Estimated by a model fitted to DFT

estimated r²SCAN+rVV10 gives a VN(100)/ThNi$_{2}$(0001) stack an interfacial work of separation of 2.88 J/m².
estimated r²SCAN+rVV10 predicts that a LaRh(010)/Ho(0001) stack has an interfacial work of separation of 1.99 J/m².
estimated r²SCAN+rVV10 gives Im-3m Na(111) on F-43m AlAs(110) (remark: this method failed a lab check: work of separation) an interfacial work of separation of 0.86 J/m².
estimated r²SCAN+rVV10 gives a RuTe$_{2}$(111)/Al$_{5}$C$_{3}$N(0001) stack an interfacial work of separation of 0.58 J/m².
estimated r²SCAN+rVV10 gives a WN(10-10)/SiC(100) [F-43m] stack (remark: this method failed a lab check: work of separation) an interfacial work of separation of 2.86 J/m².
estimated r²SCAN+rVV10 predicts that Pm-3m PrMg(100) on I4/mcm SrS2(100) (remark: this method failed a lab check: work of separation) has an interfacial work of separation of 2.75 J/m².
estimated r²SCAN+rVV10 predicts that a Nb$_{3}$Sn(110)/Ir$_{3}$Si(110) stack has an interfacial work of separation of 6.39 J/m².
estimated r²SCAN+rVV10 gives a RhSi(110)/Ti(10-10) stack an interfacial work of separation of 4.3 J/m².
estimated r²SCAN+rVV10 gives Cmc21 Bi2SiO5(110) on F-43m SiGe(110) an interfacial work of separation of 1.89 J/m².
estimated r²SCAN+rVV10 predicts that a TiSi(210)/t-ZrO$_{2}$(001) stack (remark: this method failed a lab check: work of separation) has an interfacial work of separation of 1.85 J/m².
estimated r²SCAN+rVV10 predicts that a CdGeAs$_{2}$(110)/BeAl$_{2}$O$_{4}$(100) stack has an interfacial work of separation of 1.36 J/m².
estimated r²SCAN+rVV10 gives a TmIn$_{3}$(110)/Ba$_{2}$ZnAs$_{2}$(010) stack (remark: this method failed a lab check: work of separation) an interfacial work of separation of 0.87 J/m².
estimated r²SCAN+rVV10 predicts that a Pt$_{3}$Si(11-1)/BiOI(001) stack (remark: this method failed a lab check: work of separation) has an interfacial work of separation of 0.58 J/m².
estimated r²SCAN+rVV10 gives an AlN(0001)A/CuAlSe$_{2}$(101) stack an interfacial work of separation of 1.3 J/m².
estimated r²SCAN+rVV10 gives a CsH(100)/CuSbS$_{2}$(001) stack an interfacial work of separation of 0.47 J/m².
estimated r²SCAN+rVV10 gives a PbS(111)/CaSe(100) stack an interfacial work of separation of 0.3 J/m².
estimated r²SCAN+rVV10 gives a TiRu(110)/CaCl$_{2}$(110) stack (remark: this method failed a lab check: work of separation) an interfacial work of separation of 0.7 J/m².
estimated r²SCAN+rVV10 gives a Si(100)/YN(100) stack an interfacial work of separation of 1.51 J/m².
estimated r²SCAN+rVV10 gives a Zr$_{3}$Te(110)/Pd$_{7}$Se$_{2}$(001) stack an interfacial work of separation of 4.68 J/m².
estimated r²SCAN+rVV10 predicts that a LaYO$_{3}$(001)/B$_{6}$As(10-11) stack has an interfacial work of separation of 1.96 J/m².
estimated r²SCAN+rVV10 predicts that a Th(100)/NbTe$_{2}$(20-1) stack has an interfacial work of separation of 1.84 J/m².
estimated r²SCAN+rVV10 gives Pm-3m LaSn3(110) on Fm-3m Rh(100) an interfacial work of separation of 3.54 J/m².
estimated r²SCAN+rVV10 predicts that a V$_{3}$B$_{2}$(110)/Ta$_{2}$Si(211) stack has an interfacial work of separation of 4.79 J/m².
estimated r²SCAN+rVV10 gives a BiTi$_{8}$O$_{7}$(010)/MgIn$_{2}$S$_{4}$(100) stack (remark: this method failed a lab check: work of separation) an interfacial work of separation of 1.25 J/m².
estimated r²SCAN+rVV10 predicts that P-6m2 WC(10-10) on I4/mmm NbGa3(001) has an interfacial work of separation of 3.62 J/m².
estimated r²SCAN+rVV10 gives Pm-3m LaMg(111) on Fm-3m Pt(100) an interfacial work of separation of 4.51 J/m².
estimated r²SCAN+rVV10 gives a ScSi(001)/Ti$_{3}$Ge(110) stack an interfacial work of separation of 2.44 J/m².
estimated r²SCAN+rVV10 gives a HfO$_{2}$(010) [Pbca]/ZnP$_{2}$(001) stack an interfacial work of separation of 1.27 J/m².
estimated r²SCAN+rVV10 gives a Ca$_{4}$P$_{2}$O(001)/MgTa$_{2}$O$_{6}$(100) stack an interfacial work of separation of 1.27 J/m².
estimated r²SCAN+rVV10 predicts that a body-centered cubic W(110)/YPt$_{3}$(100) stack has an interfacial work of separation of 5.22 J/m².
estimated r²SCAN+rVV10 gives a Ni$_{3}$Sn$_{4}$(20-1)/NaHoS$_{2}$(0001) stack (remark: this method failed a lab check: work of separation) an interfacial work of separation of 0.73 J/m².
estimated r²SCAN+rVV10 gives an YSi(111)/ZrRh$_{3}$(100) stack an interfacial work of separation of 4.17 J/m².